Compound  Symmetry  System  Method  Remark  Result
junction between In₀.₀₆₂₅Al₀.₆₂₅Ga₀.₃₁₂₅As₀.₈₇₅Sb₀.₁₂₅ and Ga₀.₅In₀.₅As, (001) orientation, at the in-plane lattice constant of InP  -  -  ML-HSE06+SOC  this method failed a lab check  E_c(In₀.₅Ga₀.₅As) - E_c(In₀.₀₆₂₅Al₀.₆₂₅Ga₀.₃₁₂₅As₀.₈₇₅Sb₀.₁₂₅) -0.8 eV
SrGeTeO₆(0001) (P312)/BiGaO₃(001) (Pcca) junction  -  -  ML-r²SCAN+rVV10  this method failed a lab check  work of separation (WoS) 0.6 J m-2
ordered AlInZn₂.₅Hg₂.₅Se₄S₄  No. 14  -  ML-r²SCAN+rVV10  -  B_0 50 GPa
a-Se₀.₄₉Ge₀.₂₉As₀.₂₂  -  -  ML-r²SCAN+D3  a learned potential made the glass  energy of formation -0.1 eV per atom
WRh₃/Si(100) interface  -  -  ML-DFT (r2SCAN)  -  specific interface energy γ_i -0.8 J m-2
CdGaSbO  No. 146  -  ML-r²SCAN+rVV10  -  estimated E_g 0.0 eV
SiO(SO3)  I-4  -  ML-r²SCAN+rVV10  -  conduction-band effective mass 1.4 m_e
Tl2Ag2HgBe3As4Se12  C2  (100) surface  ML-DFT (r2SCAN)  -  specific surface energy 0.3 J m-2
ordered Sn₀.₅Ge₀.₅P₂O₆  No. 15  oxygen interstitial (Oᵢ)  ML-DD-RSH-CAM  further charges may be stable  charge-state transition level (1-/0) referenced to the VBM 3.1 eV
La2CRh5Ga2  P4/mbm  -  ML-DFT (r2SCAN)  -  bare plasma frequency ω_pl 3.0 eV
junction between Ga₀.₈₇₅Al₀.₁₂₅N and Al₀.₉₃₇₅In₀.₀₆₂₅N, (101̄0) orientation, at the in-plane lattice constant of In₀.₂₅Ga₀.₇₅N  -  -  ML-HSE06+SOC  this method failed a lab check  E_v(Al₀.₁₂₅Ga₀.₈₇₅N) - E_v(In₀.₀₆₂₅Al₀.₉₃₇₅N) 0.4 eV
CaZnCd₈F₂₀  No. 87  -  ML-DFT (r2SCAN)  -  formation energy -2.7 eV per atom